Within ML-DFT-r2SCAN, Mg3Ni2RhGa3 (space group P-62m, hexagonal) is found to have a bulk modulus under hydrostatic loading of 101 GPa.
Fr3CsTl2Ir2F12 (space group P-1, triclinic) was studied in ML-DFT-r2SCAN, where its heat of formation with spin-orbit effects included equals -2.23 eV atom⁻¹.